Machine-learning estimates, not calculations

When P21/c Co2Al9(001) on Pnma PbCl2(100) is calculated with ML-r²SCAN+rVV10 (remark: this method failed a lab check: work of separation), the work of separation is 0.79 J m-2.
We ran ML-r²SCAN+rVV10 on β′-NbRu (110) on an orthorhombic CaCl2 (110) substrate (remark: this method failed a lab check: work of separation) and found that its work of separation is 0.76 J m-2.
We ran ML-r²SCAN+rVV10 on TaN (10-10) [P-62m] on a rock-salt NaI (100) substrate (remark: this method failed a lab check: work of separation) and found that its work of separation is 0.81 J m-2.
We ran ML-r²SCAN+rVV10 on Pbcn BiVO4(010) on I41/a CaWO4(001) and found that its work of separation is 1.32 J m-2.
When the Sc (0001)/B-terminated MgB2 (0001) (aluminium diboride type) interface is calculated with ML-r²SCAN+rVV10 (remark: this method has passed no lab check, and failed one on pairs that react), the work of separation is 5.94 J m-2.
We ran ML-r²SCAN+rVV10 on P63/mmc Co(10-10) on Pnma LaInO3(110) (remark: this method failed a lab check: work of separation) and found that its work of separation is 1.65 J m-2.
We ran ML-r²SCAN+rVV10 on orthorhombic SrSn (111) on a rock-salt NaI (100) substrate (remark: this method failed a lab check: work of separation) and found that its work of separation is 0.3 J m-2.